1. scheelite-type ZrGeO4(001) grown on hexagonal ZnO(10-10): ML-r²SCAN+rVV10 interface dipole 0.35 eV
2. hexagonal MoS2(0001) grown on orthorhombic La3TaO7(100): ML-r²SCAN+rVV10 interface dipole 1.16 eV
3. P2/c ZnWO4(010) on P-3m1 BaMg2P2(0001): ML-r²SCAN+rVV10 interface dipole 0.49 eV
4. orthorhombic SrCaSi(100) grown on anti-bixbyite Mg3P2(110): ML-r²SCAN+rVV10 interface dipole -1.50 eV
5. P212121 As2O5(100) on R-3m KErS2(0001): ML-r²SCAN+rVV10 interface dipole 4.26 eV
6. orthorhombic PdS2(001) grown on cubic Cu3NbSe4(110): ML-r²SCAN+rVV10 interface dipole -0.06 eV
7. orthorhombic Ag2SO4(001) grown on rhombohedral CsICl2(0001), lattice match 2: ML-r²SCAN+rVV10 interface dipole 1.09 eV
8. rhombohedral Ni3Se2(10-11) grown on cubic CuBr(110): ML-r²SCAN+rVV10 interface dipole -0.32 eV
9. tetragonal Ta2Ni(101) grown on cubic BaO(100): ML-r²SCAN+rVV10 interface dipole 3.32 eV
10. P-3m1 Ta2C(0001) on F-43m TiPtSn(110): ML-r²SCAN+rVV10 interface dipole 0.74 eV
11. F-43m BeTe(111)A on Pm-3m PbTiO3(100): ML-r²SCAN+rVV10 interface dipole 1.24 eV
12. Fm-3m PbTe(110) on Pnma GdAlO3(001): ML-r²SCAN+rVV10 interface dipole -0.02 eV
13. cubic K2Se(111) grown on cubic NaF(100): ML-r²SCAN+rVV10 interface dipole -0.26 eV
14. Fm-3m BaF2(111) on P3121 Te(10-10): ML-r²SCAN+rVV10 interface dipole -0.09 eV
15. fluorite-type NiSi2(111) grown on monoclinic CaGa4O7(100): ML-r²SCAN+rVV10 interface dipole -0.21 eV
16. rhombohedral Sr3P2O8(01-12) grown on cubic BaZrO3(100): ML-r²SCAN+rVV10 interface dipole -0.02 eV
17. orthorhombic ZrSi(001) grown on rhombohedral NaYS2(0001): ML-r²SCAN+rVV10 interface dipole 2.06 eV
18. Fm-3m ZrN(100) on P212121 Ag2GeO3(011): ML-r²SCAN+rVV10 interface dipole -2.47 eV
19. cubic ScSe(100) grown on orthorhombic SrH2(001), lattice match 4: ML-r²SCAN+rVV10 interface dipole 1.46 eV
20. P63/mmc NiAs(10-10) on Fm-3m CaF2(110): ML-r²SCAN+rVV10 interface dipole 0.74 eV
21. cubic CsAu(110) grown on trigonal Te(10-10): ML-r²SCAN+rVV10 interface dipole -1.55 eV
22. Pnma PdSi(101) on P63/mmc InSe(0001): ML-r²SCAN+rVV10 interface dipole 0.29 eV
23. fcc Cu(100) grown on tetragonal MgH2(110): ML-r²SCAN+rVV10 interface dipole 0.82 eV
24. hexagonal WC(10-10) grown on orthorhombic BaNb2O6(010): ML-r²SCAN+rVV10 interface dipole 1.15 eV